## intermetallic Mg6Al2Sn [Immm]
ML-r2SCAN results
intraband plasma frequency: 4.6 eV

## a-HfO2–crystalline Pd3Ir interface
ML-r2SCAN results
remark: a learned potential made the glass; this method failed a lab check
EWF: 5.1 eV